Estimates for ideal, clean interfaces

PtP2(100) with an AgBr(100) overlayer | surrogate r2SCAN+rVV10 | ideal work of separation (W_sep) 1.05 J/m^2
trigonal SiO2(10-10) with a Nb2GaC(0001) overlayer | surrogate r2SCAN+rVV10 (remark: this method failed a lab check: work of separation) | ideal work of separation (W_sep) 3.47 J/m^2
Pm-3m LiTl(110) on Pm-3m YPt3(100) | surrogate r2SCAN+rVV10 | ideal work of separation (W_sep) 3 J/m^2
R-3m Ba3P2O8(0001) on Pcca BiGaO3(010) | surrogate r2SCAN+rVV10 | ideal work of separation (W_sep) 0.6 J/m^2